amorphous Al36Si29Sb21Zn14 oxide; ML-r2SCAN+rVV10 (remark: a learned potential made the glass); E 93 GPa
GeO in Pca21, Cl on the O site, at the allowed chemical potentials that minimize its formation energy; ML-r2SCAN+rVV10 with HSE06 band edges (remark: further charges may be stable); formation energy (EF = Eg/2) 2.0 eV
Nb0.89Te0.11O2.45 glass; ML-r2SCAN meta-GGA (remark: a learned potential made the glass); static k value 25
Zr3GaC(150) slab in Cmcm; ML-r2SCAN meta-GGA; vacuum work function 3.6 eV